| Crystal | Space group | Functional | Vacuum work function [eV] |
|---|---|---|---|
| LaFe5B2 (013) | Immm | ML-r²SCAN | 3.54 |